# Neural-network predictions for real and hypothetical materials

Crystal; Symmetry; System; Method; Remark; Result
AgMg(110) in contact with SiC(10−10) (4H type); -; -; ML-r2SCAN+rVV10; this method failed a lab check; work of separation 2.34 J m⁻²
GaSb/In₀.₁₂₅Ga₀.₈₇₅As₀.₁₂₅Sb₀.₈₇₅ heterojunction grown on InAs(001); -; -; ML-HSE06 + spin-orbit coupling; this method failed a lab check; conduction-band edge of the second layer above that of the first layer -0.22 eV
GdBiO₄; P2₁/c, monoclinic; (0 0 1) face, from the bulk band edges; ML-HSE; -; E_vac − E_VBM 7.11 eV
Cu₂CdSnSe₂S₂; C2, monoclinic; Cu monovacancy (V_Cu), in the growth that favours it most; ML-r2SCAN with HSE06 band edges; further charges may be stable; formation energy (EF = Eg/2) 0.50 eV
melt-quenched amorphous 41.8Al₂O₃–48.2TiO₂–9.9WO₃ (mol%); -; -; ML-r2SCAN+rVV10; a learned potential made the glass; mass per unit volume 3.86 g/cm3
melt-quenched amorphous 75.8SiO₂–9.9Al₂O₃–14.3SrO (mol%); -; -; ML-r²SCAN; a learned potential made the glass; ΔE_form -3.03 eV atom⁻¹
Ga₂SnBi₄Te₄; P-43m, cubic; -; ML-r²SCAN; -; r2SCAN plasma frequency 1.07 eV
ZnS; F-43m, cubic; Zn-site Al (Al_Zn), in the growth that favours it most; ML-r2SCAN with HSE06 band edges; further charges may be stable; formation energy (EF = Eg/2) -0.33 eV